Q: What does ML-r2SCAN give for Sc2NiSb (Cmcm)?
A: The lowest plasmon is 15.2 eV.